crystal	symmetry	functional	high-frequency dielectric constant
MnBiSbS4	No. 36	ML-HSE06 hybrid DFT	9.6
VIn3O6	No. 148	ML-r²SCAN+U and PBEsol+U	5.09